formula, symmetry, theory, elastic shear modulus [GPa]
CaNi2Cd, Pmma, ML-DFT (PBEsol), 36.5